Estimates for ideal, clean interfaces

| Compound | Method | Work of separation [J/m²] |
|---|---|---|
| hexagonal Nb4AlC3 (0001) with a L21 Co2FeSi (100) overlayer | ML-predicted r2SCAN+rVV10 | 5.07 |
| P-3m1 MgI2(0001) on Pnnm InS(010) | ML-predicted r2SCAN+rVV10 | 0.2 |